{"compound": "Ti₃AlN₄", "space_group": "Pm3̄m, cubic", "system": "(1 1 0) face", "method": "ML-r2SCAN", "work function [eV]": 2.82}